Estimated by a model fitted to DFT

According to ML-estimated r2SCAN+rVV10, the cubic CdS(100)/cubic SrCl₂(111) interface has a work of separation of 0.35 J/m².

According to ML-estimated r2SCAN+rVV10, the hexagonal LiPd(0001)/tetragonal Ta₂Se(001) interface has a work of separation of 1.38 J/m².

According to ML-estimated r2SCAN+rVV10, the bcc Na(110)/orthorhombic CaBr₂(100) interface (remark: this method failed a lab check: work of separation) has a work of separation of 0.18 J/m².

At the ML-estimated r2SCAN+rVV10 level, the tetragonal CoGa₃(111)/hexagonal WN(0001) interface shows a work of separation of 4.33 J/m².